Neither calculated nor measured, every value below is a machine-learned model's estimate of what the named method would find. Some random noise has been added.

In the ML-predicted HSE description of Naᵢ-Bi_In in cubic In₂O₃, the E_b (> 0 is attractive) for neutral defects is about 0.8 eV.
Within the ML-predicted HSE approximation, the binding energy E_b for neutral defects (positive if bound) for the Ba_Zr-Nb_Si associate in tetragonal ZrSiO4 (I41/amd, No. 141) takes the value about 5.2 eV.
ML-predicted HSE predicts the binding energy of the complex for neutral defects (energy cost of separating the pair) for the Pd-S pair (Pd_{i}–S_{O}) in corundum (Al2O3) to be 0.6 eV.
The ML-predicted HSE result for the pairing energy for neutral defects (positive if bound) of Sr replacing Al paired with Au at an interstitial site in alpha-alumina is 2.04 eV.
For the $\mathrm{H_{O}}$–$\mathrm{S_{O}}$ complex in rutile (titanium(IV) oxide), we find the ML-predicted HSE binding energy (> 0 is attractive) for neutral defects to be 0.28 eV.
As for the Cl-Si pair (Cl(i)–Si(O)) in cubic yttria (Ia-3), the association energy (neutral defects, positive means attraction) with ML-predicted HSE comes out at 2.12 eV.
Evaluating the pairing energy (energy cost of separating the pair) for neutral defects for a complex of a selenium atom occupying an oxygen lattice site and a selenium atom occupying an oxygen lattice site in cubic indium oxide with ML-predicted HSE gives -0.3 eV.
Result for the C–Ag complex (C_O–Ag_i) in theta-aluminum(III) oxide, ML-predicted HSE level, Eb (energy cost of separating the pair) for neutral pair from neutral constituents: 3.17 eV.
System: interstitial S next to interstitial W in HfO2 (Pca21); functional: ML-predicted HSE; complex binding energy (positive = bound) for neutral pair from neutral constituents: 4.54 eV.
Using ML-predicted HSE, we find that the binding energy (energy cost of separating the pair) for neutral pair from neutral constituents for the (Se_O + W_i) complex in quartz-type GeO2 is about -1.1 eV.
Density functional theory with ML-predicted HSE puts the binding energy (positive if they attract) (between neutral defects) for the germanium-zirconium pair (Ge$_{Sn}$–Zr$_{Sn}$) in rutile SnO$_2$ (P4$_2$/mnm) at about 0.0 eV.
When a vacancy of Zr next to As on Zr's site in monoclinic ZrO2 (P21/c) is treated with ML-predicted HSE, the E_bind for neutral pair from neutral constituents (> 0 is attractive) is about 3.8 eV.
The ML-predicted HSE number for the binding energy of the complex (neutral defects, positive = bound) of Ag on Si's site next to B on Si's site in 3C-SiC (F-43m) is 0.8 eV.
What does ML-predicted HSE give for the binding energy Eb for neutral defects (isolated defects minus complex) of the Co–Ni complex (Co_i–Ni_Mg) in MgO? 3.17 eV.
Going by ML-predicted HSE, the binding energy (positive if they attract) (between neutral defects) for Bi on As's site next to interstitial N in zinc-blende GaAs (F-43m) should be -0.2 eV.
The entry for a nearest-neighbor Si_O–Te_O pair in θ-aluminium oxide (C2/m, no. 12) records the ML-predicted HSE complex binding energy (neutral pair from neutral constituents, energy cost of separating the pair) as -0.6 eV.
At the ML-predicted HSE level, the binding energy (positive if they attract) (between neutral defects) for Ga_B–Al_i in cubic boron nitride (F-43m) is 1.31 eV.
The binding energy (positive if they attract) (between neutral defects) that ML-predicted HSE assigns to the Mg-Ta pair (Mg_Ga–Ta_Ga) in GaSb is about 1.1 eV.
